## Nb$_{2}$Ti$_{3}$In (P4/mmm)
ML-r²SCAN results
elastic shear modulus: 46 GPa